Estimates from a network trained on simulations for possibly hypothetical materials (not simulated directly).

When a scandium atom occupying a hafnium lattice site in orthorhombic perovskite strontium hafnate (Pnma) is calculated with ML-r2SCAN with HSE06 band edges (remark: further charges may be stable), the transition level above valence band (0/-1) is 0.94 eV.

We ran ML-HSE on Se vacancy in BaIn2Se4 (Fddd) (remark: further charges may be stable) and found that its transition level above valence band (0/-1) is 2.52 eV.

We ran ML-HSE on Li on Cd's site in CdSiO3 (R-3) (remark: further charges may be stable) and found that its transition level above valence band (0/-1) is 0.58 eV.

When a sulfur atom occupying a fluorine lattice site in Ba₁₂Cl₅F₁₉ (P-62m) is calculated with ML-r2SCAN with HSE06 band edges (remark: further charges may be stable), the transition level above valence band (0/-1) is 3.39 eV.